Machine-learning estimates, not calculations

According to surrogate r²SCAN+rVV10, a hexagonal Mg (0001)/cubic ZnSe (111)A stack (remark: this method failed a lab check: work of separation) has an interfacial work of separation of 0.8 J/m².